At the ML-HSE06 + SOC level, the Ga0.0625Al0.9375Sb/Mg0.25Zn0.75O interface, strained to Cd0.0625Zn0.9375O (0001) (remark: this method failed a lab check) shows a hole barrier from the first layer into the second of 1.92 eV.